| compound | space group | method | remark | result |
|---|---|---|---|---|
| amorphous Se0.37Ge0.3Te0.26Si0.07 | - | ML-HSE06 | a learned potential made the glass | predicted bandgap energy with band tails omitted 1.70 eV |
| monoclinic Bi2Se3O10 (11-1) covered by orthorhombic Sr3P4 (010) | - | ML-r²SCAN+rVV10 with HSE06 band edges | - | band offset VBM(Sr3P4) − VBM(Bi2Se3O10) 3.37 eV |
| β-(Al0.75In0.25)2O3/β-Ga2O3 heterostructure on β-AlGaO3(−201) | - | an ML model of a dielectric-dependent hybrid + SOC | this method failed a lab check | band offset CBM(β-Ga2O3) − CBM(β-Al1.5In0.5O3) -0.93 eV |
| monolayer Bi2Se3 on Ru(10-10) | - | ML-r²SCAN+rVV10 with HSE06 band edges | this method failed a lab check | barrier height Φ_Bn -0.45 eV |
| triclinic Li17InGa6Fe5Mo11Se8 | #2 | ML-r²SCAN+rVV10 | - | predicted VBM–CBM gap 0.04 eV |
| orthorhombic BaFeSiO4 | #63 | ML-r²SCAN+U | - | hole eff. mass 9.3 m0 |
| SiGeW4O12 | C2/m | ML-HSE06 | - | predicted VBM–CBM gap 1.14 eV |
| B35 CoSn (10-10) deposited on antifluorite K2Te (110) | - | ML-r²SCAN+rVV10 with HSE06 band edges | this method failed a lab check | barrier height Φ_Bn 0.86 eV |